Surrogate-model predictions

According to surrogate r²SCAN+rVV10, Pm-3m NbRh3(110) on C2/m Hf2Te(001) has an ideal work of separation of 2.96 J m-2.
According to surrogate r²SCAN+rVV10, a MgTa2O6 (100) [P4_2/mnm]/NaBr (100) [Fm-3m] stack has an ideal work of separation of 0.33 J m-2.